Machine-learning estimates, not calculations

estimated HSE06 predicts that germanium substituting for calcium next to interstitial fluorine in CaF2 in Fm-3m has a binding energy (positive if they attract) (Ge_Ca(+2) + F_i(0) → Ge_Ca–F_i(+2)) of 0.31 eV.
ML-estimated HSE06 predicts that Mo at an Al site paired with an Y_Al substitution in wurtzite AlN has a neutral complex dissociation energy of 0.2 eV.
ML-predicted HSE06 gives a nearest-neighbor pair of indium in place of one zirconium atom and carbon at a zirconium site in monoclinic ZrO2 a binding energy of the complex formed via C_Zr(+2) + In_Zr(0) → C_Zr–In_Zr(+2) of 1 eV.
ML-HSE06 gives the Be_Hf-Sn_Hf complex in HfSiO4 in I41/amd a binding energy at E_F = the valence band's top of -0.01 eV.
ML-predicted HSE06 gives a nearest-neighbor pair of calcium at a gallium site and substitutional carbon on the gallium sublattice in wurtzite GaN a binding energy associated with C_Ga(+1) + Ca_Ga(0) → C_Ga–Ca_Ga(+1) of 1.52 eV.
surrogate HSE06 gives Li on Si's site next to Mg on Si's site in α-quartz SiO2 a defect-pair binding energy for Li_Si(0) + Mg_Si(0) → Li_Si–Mg_Si(0) of 3.93 eV.
surrogate HSE06 predicts that a single Be interstitial directly beside the F-on-Sb substitution in zinc-blende GaSb in F-43m has a binding energy with the Fermi level at the valence band's top of 0.54 eV.
ML-predicted HSE06 gives the nearest-neighbour pair of Sr on the Hf sublattice and one Cu atom in an interstitial position in HfO2 in Pca21 a pair binding energy (Sr_Hf(-2) + Cu_i(+2) → Sr_Hf–Cu_i(0)) of 1.01 eV.
ML-estimated HSE06 gives a F interstitial paired with interstitial Na in Si-I a neutral binding energy of 1.5 eV.
surrogate HSE06 predicts that F substituting for O paired with the Ca_Zn substitutional defect at nearest-neighbour distance in wurtzite ZnO has a binding energy (positive if they attract) (Ca_Zn(0) + F_O(+1) → Ca_Zn–F_O(+1)) of 0.21 eV.
ML-predicted HSE06 gives Ba on Si's site next to F on O's site in Si2N2O in Cmc21 a binding energy at E_F = the valence band's top of 1.23 eV.
estimated HSE06 gives the Na_Al-Na_i complex in α-Al2O3 a complex binding energy, Na_Al(-2) + Na_i(+1) → Na_Al–Na_i(-1) of 1.27 eV.
surrogate HSE06 gives the 1NN complex of a single Mn interstitial with one B atom in place of a host Si atom in 4H-SiC in P63mc a binding energy of the +1 complex of 2.43 eV.
surrogate HSE06 predicts that W in place of one Ga atom next to an O atom at an interstitial site in zinc-blende GaAs has a binding energy evaluated at the conduction band's bottom of 0.31 eV.
surrogate HSE06 predicts that Ba on Ge's site next to S on Ge's site in diamond-cubic Ge in Fd-3m has a binding energy for all-neutral constituents of 2.32 eV.
surrogate HSE06 predicts that Si on Sn's site next to interstitial H in rutile SnO2 in P42/mnm has a binding energy (positive if they attract) (Si_Sn(+1) + H_i(+1) → Si_Sn–H_i(+2)) of 0.03 eV.